crystal  symmetry  functional  static εr
Fr2K2OsO2F6  P-1  ML-r²SCAN and HSE06  6.9
LiYSe2  R-3m  ML-r²SCAN and r²SCAN+rVV10  18.2
Zn6Bi5SbO16  Pc  ML-r2SCAN  23.8
Na2O2  P63/mmc  ML-r2SCAN  5.96
HoCoB5O10  C2/c  ML-r2SCAN  9.0
Ca2In2(B2O5)(BO3)2  P-1  ML-r2SCAN  9.5
ZrNb2Cl6  P-1  ML-r²SCAN and r²SCAN+rVV10  7.5
CeAuI2  Ibam  ML-HSEsol  11.1
RaAu2F8  I-4  ML-r2SCAN  5.21
double perovskite LiBa2IO6  -  ML-r2SCAN  15.4
Zr8Mn2Co7O27  P-3m1  ML-PBEsol+U  21.1
Lu2BeGeS4O2  C2/c  ML-r2SCAN  13.1
BaAl2Se2S2  P-1  ML-r²SCAN and r²SCAN+rVV10  8.8
PbAl2O4  P1  ML-r2SCAN  16.2
Hf2ON2  P1  ML-r2SCAN  24.2
ScHf3N5  P-1  ML-r2SCAN  39.1